Approximate values from a learned model for real and hypothetical materials (not calculations).

At the ML-r2SCAN+rVV10 level, P-3m1 La2O3(0001) on R3m GeTe(11-20) (remark: this method failed a lab check) shows a work of separation per unit area of 0.59 J m-2. According to ML-r2SCAN with HSE06 band edges, Co on Ga's site in GaAl7O12 (R-3) (in the growth that favours it most) (remark: further charges may be stable) has an energy of defect formation with the Fermi level at the gap centre of 0.15 eV. According to ML-DFT (r2SCAN), the Fe10Si3Te3 (10-1) surface (No. 11) has a surface energy of 0.39 J m-2. At the ML-DFT (r2SCAN) level, BaSrZnGe3 (Fmmm) shows a G-modulus of 36.2 GPa. According to ML-HSE06 + spin-orbit coupling, the interface of GaSb with AlSb0.75As0.25, pseudomorphic on GaSb(110) (remark: this method failed a lab check) has a valence-band offset (GaSb minus AlAs0.25Sb0.75) of 0.55 eV. According to ML-DFT (r2SCAN), the MgRh6Zn (010) surface (No. 12) has a surface energy of 2.07 J m-2. According to ML-r2SCAN+rVV10, a film of XeF4(10-2) on Pt(110), fit 3 (remark: this method failed a lab check) has a work of separation per unit area of 1.92 J m-2. According to ML-r2SCAN+rVV10, a film of HfRu(111) on BaSnO3(100) (remark: this method failed a lab check) has a work of separation per unit area of 3.73 J m-2. At the ML-r2SCAN+rVV10 level, a film of Y3TaO7(100) on RhTe(10-10), fit 2 (remark: this method failed a lab check) shows a work of separation per unit area of 0.70 J m-2. At the ML-DFT (r2SCAN) level, SrSc2Cr2Te5O17 (No. 2) (remark: without LO-TO splitting) shows a highest-frequency Γ mode without LO–TO splitting of 819 cm^-1. According to ML-r2SCAN+U, Y2NiPdO6 (No. 14) has a me* of 3.1 mₑ. According to ML-HSE06 + spin-orbit coupling, the interface of GaSb0.375As0.625 with Ge, pseudomorphic on GaAs(001) (remark: this method failed a lab check) has a valence-band offset (GaAs0.625Sb0.375 minus Ge) of -0.05 eV. According to ML-r2SCAN+rVV10, a film of SrAgP(10-12) on ZnO(11-20) (remark: this method failed a lab check) has a work of separation per unit area of 1.31 J m-2. At the ML-r2SCAN+U level, the (Ca_Mn + Mn_Ca) defect complex in CaMn(ZrO3)2 (No. 2) (charge: 0) shows an E_f (close antisite pair) of 0.17 eV. At the ML model of a dielectric-dependent hybrid + spin-orbit coupling level, the interface of β-Ga1.25Al0.75O3 with β-Ga1.75In0.25O3, pseudomorphic on β-Al0.25Ga1.75O3(−201) (remark: this method failed a lab check) shows a conduction-band offset (β-In0.25Ga1.75O3 minus β-Al0.75Ga1.25O3) of -0.66 eV. At the ML-hybrid DFT (HSE06) level, AcGaN (No. 129) shows a predicted VBM–CBM gap of 0.00 eV. According to ML-r2SCAN with HSE06 band edges, chlorine at the oxygen position in CsTa3O6(SeO3)2 (No. 164) (remark: further charges may be stable) has an ε(+/0) − Ev of 3.46 eV. At the ML-DFT (r2SCAN) level, Ba4PuNpS4O4 (No. 2) shows a G-modulus of 30.2 GPa. According to ML-r2SCAN+rVV10, the Tl2ScInS4 (10-17) surface (No. 166) has a surface energy of 0.47 J m-2. According to ML-r2SCAN with HSE06's shift, amorphous Al85Sc8Mg7 oxide (remark: a learned potential made the glass; this method failed a lab check) has a predicted band gap energy by the Tauc method of 5.79 eV. According to ML-r2SCAN+rVV10, the K4Zn5W10O20 (100) surface (No. 38) has a workfunction of 2.32 eV. At the ML-r2SCAN+rVV10 level, a film of InSb(100) on Rh(111) (remark: this method failed a lab check) shows a work of separation per unit area of 2.69 J m-2. According to ML-DFT (r2SCAN), double perovskite Sr2YTaO6 has a static dielectric constant κ of 26.9. According to ML-DFT (r2SCAN), La2Ag5Al3 (P-42m) has an enthalpy of formation of -0.29 eV/atom.